Surrogate-model predictions

| Compound | Functional | Remark | Interfacial work of separation [J m⁻²] |
|---|---|---|---|
| WC(10-11) on top of LaCu2(10-11) | estimated r2SCAN+rVV10 | - | 3.1 |
| P-3m1 TiTe2(0001) on P63/mmc Ti(0001) | estimated r2SCAN+rVV10 | - | 2.1 |
| PtP2(110) on top of ilmenite-type CaSnO3(10-14) | estimated r2SCAN+rVV10 | - | 1.5 |
| Cu6Sn5(100) on top of KNdTe2(10-14) | estimated r2SCAN+rVV10 | this method failed a lab check: work of separation | 0.7 |